Estimated by a model fitted to DFT

Crystal & Method & Remark & Interfacial work of separation [J m-2] \\
\hline
CaNb2O6(100) [Pbcn] covered by Ag(110) [Fm-3m] & ML-estimated r2SCAN+rVV10 & this method failed a lab check: work of separation & 0.51 \\
AlSb(111)B [F-43m] covered by BaAgSb(0001) [P6_3/mmc] & ML-estimated r2SCAN+rVV10 & - & 0.91 \\